# Predictions of a model fitted to DFT

Within ML-r²SCAN, GaY in Cmcm (remark: without LO-TO splitting) is found to have a maximum zone-center phonon frequency (no LO-TO splitting) of 204 cm-1.